Q: What does ML-r2SCAN give for Nb2PtGa2 (space group P4/mbm, #127)?
A: The hyperbolic spectral bandwidth Δ(ħω) is 0.00 eV.

Q: What does ML-r2SCAN give for Sc6GeS3 (space group Pmn21, #31)?
A: The transverse speed of sound is 3.7 km s⁻¹.

Task: estimate the ML-r2SCAN result for Ba2Ta2V2S3O9 (space group P4/nmm, #129).
Answer: polaron-renormalized hole effective mass 3.1 m₀

Q: What does ML-r²SCAN+rVV10 give for the IrAs3(110)/K3Bi(0001) interface, fit 2?
A: The shortest distance across the interface is 2.7 Å.

Task: estimate the ML-r2SCAN result for LaNiSn (space group P213, #198).
Answer: modulus of elasticity in tension 56 GPa

Q: What does ML-r²SCAN+rVV10 give for YAgMnTe3 (space group Cmcm, #63)?
A: The estimated dE_g^dir/d ln V is 1.2 eV.

Task: estimate the ML-r²SCAN + SOC result for Rb4Sc3YS8 (space group R-3m, #166).
Answer: spin-orbit-induced spin splitting in the valence band 0.0 meV

Q: What does ML-r2SCAN give for Rb2O (11-1) (space group P21/m, #11)?
A: The mean of the two principal surface stresses (tension positive) is 0.6 N/m.

Q: What does ML-r2SCAN give for Nb3Au2 (space group I4/mmm, #139)?
A: The L* (CIELAB colour) is 80.

Task: estimate the ML-r²SCAN+rVV10 result for the HfSe3(001)/Ag2GeS3(010) interface.
Answer: interface dipole barrier -0.3 eV

Q: What does ML-r²SCAN with HSE06's shift give for a-Si0.8La0.11Al0.09O1.552N0.232 (remark: a learned potential made the glass; this method failed a lab check)?
A: The real part of the refractive index at 633 nm is 1.63.

Task: estimate the ML-r²SCAN+U result for Ni(BF4)F (space group Pnma, #62).
Answer: magnetic energy difference ΔE = E_other − E_FM (lowest-energy other order) -4 meV per magnetic atom

Task: estimate the ML-r²SCAN shifted to the HSE06 gap result for Ca2GdTaO6 double perovskite.
Answer: direct optical absorption onset E_onset at 1 μm⁻¹ 5.7 eV

Task: estimate the ML-r²SCAN+U result for Rb5FeO4 (space group Pbca, #61).
Answer: CB1–CB2 separation within the CBM spin channel 0.4 eV

Q: What does ML-r²SCAN+rVV10 give for Ni2As2S5 (space group I4/mmm)?
A: The μ_0M is 0.00 T.

Task: estimate the ML-r2SCAN result for Ti5PdRh3 (space group I4/mmm, #139).
Answer: interband part of Im ε(ω) at a photon energy of 0.5 eV 88

Q: What does ML-r2SCAN give for BiGaO2S (space group P4mm, #99)?
A: The Fröhlich electron-phonon coupling parameter for holes is 2.2.

Task: estimate the ML-r2SCAN result for LiZrP (space group P-62m, #189).
Answer: total magnetic moment per atom 0.00 μB per atom

Task: estimate the ML-r2SCAN result for HfTiPt4Zn2 (space group P4/mmm, #123).
Answer: hyperbolic spectral bandwidth Δ(ħω) 0.00 eV

Task: estimate the ML-r2SCAN result for Y2CuBi2 (space group P63/mmc, #194).
Answer: root mean square (RMS) electron velocity on the Fermi surface 4.8 ×10⁵ m/s

Q: What does ML-r²SCAN+rVV10 give for Fm-3m Al(110) on I4/mmm Ba2ZrO4(001)?
A: The shortest distance across the interface is 1.8 Å.

Q: What does ML-r²SCAN+rVV10 give for Al3Cu2AgSe6 (space group I-42m, #121) (absolute temperature 300 K)?
A: The lattice thermal conductivity κ_L is 1.6 W/m·K.

Q: What does ML-r²SCAN+U give for Mg2Ni2Ta2O9 (space group P-3c1, #165)?
A: The electron effective mass m_n* (density of states) is 11 m₀.

Task: estimate the ML-r2SCAN result for ReOsGaSi2 (space group I4mm, #107).
Answer: Q_LSP (−ε′/ε″) at 633 nm 0.0

Task: estimate the ML-r²SCAN+rVV10 shifted to the HSE06 gap result for Sc3Ga3As2Se4 (space group Pmn21, #31).
Answer: direct absorption coefficient at 589 nm 12 per μm

Q: What does ML-r²SCAN and r²SCAN+rVV10 give for Ba3SiS5 (space group Pnma, #62)?
A: The below-bandgap Fresnel reflectance is 0.14.

Q: What does ML-r2SCAN give for Co2RhGa4 (space group I4/mmm, #139)?
A: The unscreened free-carrier plasma energy ħω_p is 4.5 eV.

Q: What does ML-r2SCAN give for ZnTiRh2Al (space group I-4m2, #119)?
A: The interband part of Im ε(ω) at a photon energy of 1.25 eV is 23.

Q: What does ML-r2SCAN give for FeSbSe (space group P21/c, #14)?
A: The IR intensity summed over all modes is 2233 km/mol.

Q: What does ML-r2SCAN give for Ba4Nb2WO12 (space group R3m, #160)?
A: The effective mass of conduction electrons within the a–b plane is 1.0 m₀.

Task: estimate the ML-r2SCAN result for Y2Pt6Ga (space group C2/m).
Answer: C66 61 GPa

Q: What does ML-r2SCAN give for Co5Rh (space group C2/m, #12) (remark: probably metallic, and in good metals electrons carry most of the heat)?
A: The κ_min is 1.3 W/m·K.